# Values estimated by a neural network for known or invented materials (not calculations)

We ran ML-r²SCAN on monoclinic Y4CHS2 [P2/m] and found that its interband contribution to ε2 at 5 eV is 5.8.
When rhombohedral Nb2S3Cr [R-3m] is calculated with ML-r²SCAN, the interband contribution to ε2 at 5 eV is 8.2.
We ran ML-r²SCAN on Sc4LiPd3 [P4/mmm] and found that its interband contribution to ε2 at 5 eV is 11.
We ran ML-r²SCAN on monoclinic BiY4Sb2Se [P2/m] and found that its interband contribution to ε2 at 5 eV is 9.
We ran ML-r²SCAN on monoclinic Pt3Ni2GaNb10Ti6 [C2] and found that its interband contribution to ε2 at 5 eV is 11.
When P2Se [C2/m] is calculated with ML-r²SCAN+rVV10, the interband contribution to ε2 at 5 eV is 11.
When trigonal Sn6PtSr2 [P-3m1] is calculated with ML-r²SCAN, the interband contribution to ε2 at 5 eV is 5.6.
We ran ML-r²SCAN on hexagonal Zr2MnSc [P63/mmc] and found that its interband contribution to ε2 at 5 eV is 7.5.